Properties predicted by machine learning (not first-principles results):

When Ca2Zr5Ti5O22 (P21) (temperature: 300) is calculated with ML-r²SCAN, the κL (avg., isotopically pure, 300 K, r2SCAN-BTE) is 2.2 W m⁻¹ K⁻¹.
We ran ML-r²SCAN on AgVS3 (R-3) (at 300 K) and found that its kL (no isotope scattering) is 1.5 W m⁻¹ K⁻¹.
We ran ML-r²SCAN on Fr2B6O9F2 (Cc) and found that its electron effective mass is 0.5 mₑ.
When the (11-1) surface of monoclinic C6H10F6N2Si (P2/c) (from the bulk band edges) is calculated with ML-HSE06, the ionization energy is 8.0 eV.
We ran ML-HSE06 on monoclinic K6Li3AgAs4O14 (P21/c) and found that its electronic part of the relative permittivity (εel) is 2.6.
When tetragonal Sc3CaAg4 intermetallic (P4/mmm) is calculated with ML-r²SCAN, the bulk modulus B is 72 GPa.
We ran ML-HSE06, on the structure from r²SCAN+U on AlFeO2(OH)2 (Pm) and found that its electronic part of the relative permittivity (εel) is 3.6.
We ran ML-r²SCAN on the (112) surface of Sr3MgIr3 (Cmcm) and found that its vacuum work function is 2.9 eV.
We ran ML-HSE06 on the (001) surface of orthorhombic holmium gallium oxide (HoGaO3) (Pnma) (from the bulk band edges) (remark: 4f levels left out) and found that its ionization energy is 7.0 eV.
We ran ML-r²SCAN on an amorphous SiO2/HfO2 stack with an oxide layer whose cations are 75% bismuth and 25% lanthanum (remark: a learned potential made the glass; this method failed a lab check; the HfO2 is largely crystalline) and found that its threshold voltage shift is -0.71 V.
When amorphous silicon germanium titanium calcium oxide (Si0.47Ge0.23Ti0.22Ca0.08O1.92) is calculated with ML-r²SCAN+rVV10 (remark: a learned potential made the glass), the gravimetric density is 2.9 g cm⁻³.
When a substitutional Fe impurity at the Sn site in tetragonal Mg2SnSiP4 (I-4) (in the growth that favours it most) is calculated with ML-r²SCAN with HSE06 band edges (remark: further charges may be stable), the ΔHf (EF = E_VBM + Eg/2) is 2.1 eV.